Approximate values from a learned model for possibly hypothetical materials (not calculations)

ML-DD-RSH-CAM predicts that Al on Ge's site in CuAlGeS4 (I-4) (remark: further charges may be stable) has an E(0/-) - E_VBM of 1.31 eV.
ML-DFT-HSE06 gives antisite C on the S sublattice in Al₄C₂SeS (I4̄) (remark: further charges may be stable) an E(0/-) - E_VBM of 0.45 eV.
ML-DFT-HSE06 predicts that a substitutional Be impurity at the B site in CaNaBO₃ (Pc) (remark: further charges may be stable) has an E(0/-) - E_VBM of 1.22 eV.
ML-DFT-HSE06 gives Se on P's site in ZnSnP14 (Pnma) (remark: further charges may be stable) an E(0/-) - E_VBM of 1.57 eV.